These calculated values have been blurred a little, so none is exact

compound  symmetry  case  method  remark  result
4H-SiC  -  Cl-for-C substitution adjacent to F in an interstitial position  approximate HSE06  -  transition level below conduction band (+2/+1) 1.03 eV
HfO2  P21/c  F migration by the vacancy mechanism, monoclinic, on O's site, paired with a vacancy of O, charge +1  approximate r2SCAN  -  migration barrier (within the (1 0 0) plane) 3.1 eV
gallium oxide (Ga<sub>2</sub>O<sub>3</sub>)  C2/m, monoclinic  Pt<sub>i</sub> diffusion, β-phase, +2 charge state  approximate HSE06  -  migration barrier (along [0 1 0]) 1.84 eV
sapphire (Al<sub>2</sub>O<sub>3</sub>)  -  Cl-for-O substitution adjacent to a Cl-for-O substitution  approximate HSE06  at or just beyond a band edge in HSE06  transition level above valence band (0/-1) 8.7 eV